Estimates, from a fitted model

# ML-estimated band-gap energy [eV]; ML-estimated volume modulus [gigapascals]; ML-estimated Young's modulus [GPa]; ML-estimated formation enthalpy [eV atom⁻¹]
BaCu2Ge0.4Sn0.6Se4: 1.61, 45.2, 55, -0.84
CaSc4C8S2N14: 3.52, 60, 72, -0.70
BaAl2Se4: 4.19, 31.9, 46.4, -1.56
Ba2NaCu3S4.75Se0.25: 0.52, 51, 59, -1.20
C0.97Pt0.03F4: 6.41, 7.0, 13.6, -1.89
Zr0.8878Hf0.0772As0.068O1.967: 4.88, 188, 206, -3.68
InSe0.9S0.1: 1.33, 33.1, 40.0, -0.60
GdClSe0.8O0.2: 3.05, 64, 69, -2.56
CsScSe1.9Mo0.1O6: 4.25, 31.4, 46.6, -1.99
BeAgAs: 0.65, 87, 100, -0.10
Zn2.6Mg0.4N2: 1.75, 139, 163, -0.25
CsPbI1.07Br1.93: 2.22, 14.2, 18.9, -1.30
ErTlSSe: 1.72, 46.2, 65, -1.58
Sm3B(SeO)3: 2.00, 75, 83, -2.73
LiMgSb0.75As0.25: 1.13, 38.6, 72, -0.69
Ba4Ca6AgAs7: 1.21, 41.6, 64, -1.24
RbAsWO6: 3.53, 65, 100, -1.99
Ag3As0.82Sb0.18S3: 2.03, 28.6, 19.8, -0.17
CaCuSF: 3.23, 81, 99, -2.29
KAlS2: 4.48, 26.9, 30.7, -1.56
Mg2Nb5FeO16: 2.40, 176, 199, -2.82
Ba3As2: 0.85, 33.5, 40.5, -1.24
Sc1.6Rh0.4O3 (Ia-3, cubic): 3.04, 199, 219, -3.34
Te0.8S0.2: 0.67, 19.8, 36.7, 0.00
CeSO: 2.15, 104, 124, -3.02
RbInO2: 3.63, 97, 126, -1.82
SnZnGeSe4: 1.53, 29.6, 43.3, -0.49
Na0.06Rb0.94BiS2: 1.24, 36.2, 50, -0.79
Li3.77Cr1.23TeO6: 2.72, 86, 132, -2.09
AlMo4Te8 (F-43m): 0.14, 65, 78, -0.43
Tm(InS2)3: 1.26, 72, 72, -1.13
AlBiMoO6: 3.14, 87, 121, -2.19